Machine-learning estimates, not calculations

{"formula": "orthorhombic TiGe2(010) deposited on cubic BaF2(110)", "xc": "ML-estimated r2SCAN+rVV10", "remark": "this method failed a lab check: work of separation", "work per unit area to separate the interface into two free surfaces [J/m^2]": 0.58}
{"formula": "fcc Pt(100) deposited on cubic BaMoO3(111)", "xc": "ML-estimated r2SCAN+rVV10", "work per unit area to separate the interface into two free surfaces [J/m^2]": 4.13}
{"formula": "cation-ordered rock-salt Li3NbO4(100) deposited on orthorhombic Sr2In2O5(100)", "xc": "ML-estimated r2SCAN+rVV10", "work per unit area to separate the interface into two free surfaces [J/m^2]": 1.1}
{"formula": "monoclinic MoO2(100) deposited on cubic TlBr(110)", "xc": "ML-estimated r2SCAN+rVV10", "remark": "this method failed a lab check: work of separation", "work per unit area to separate the interface into two free surfaces [J/m^2]": 0.69}
{"formula": "Rh(111) on OsB2(110) (ruthenium diboride type)", "xc": "ML-estimated r2SCAN+rVV10", "remark": "this method has passed no lab check, and failed one on pairs that react", "reversible work per unit area to separate the interface into two free surfaces [J/m^2]": 4.52}
{"formula": "Pm-3m SrMg(100) on P6/mmm TaB2(0001)", "xc": "ML-estimated r2SCAN+rVV10", "work per unit area to separate the interface into two free surfaces [J/m^2]": 3.09}
{"formula": "Fm-3m Au(100) on P42/nmc ZrO2(100)", "xc": "ML-estimated r2SCAN+rVV10", "remark": "this method failed a lab check: work of separation", "work per unit area to separate the interface into two free surfaces [J/m^2]": 0.98}
{"formula": "F-43m AlP(110) on Fm-3m CaS(100)", "xc": "ML-estimated r2SCAN+rVV10", "work per unit area to separate the interface into two free surfaces [J/m^2]": 0.4}
{"formula": "hexagonal ZrNi3(10-11) deposited on rock-salt LaBi(100)", "xc": "ML-estimated r2SCAN+rVV10", "work per unit area to separate the interface into two free surfaces [J/m^2]": 2.31}
{"formula": "tetragonal MnAl(001) deposited on tetragonal Ta2B(001)", "xc": "ML-estimated r2SCAN+rVV10", "work per unit area to separate the interface into two free surfaces [J/m^2]": 4.76}
{"formula": "cubic LuRh2(100) deposited on hexagonal Sr(0001)", "xc": "ML-estimated r2SCAN+rVV10", "work per unit area to separate the interface into two free surfaces [J/m^2]": 2.37}
{"formula": "Pnma YCrO3(100) on P4/nmm BiOF(001)", "xc": "ML-estimated r2SCAN+rVV10", "work per unit area to separate the interface into two free surfaces [J/m^2]": 1.04}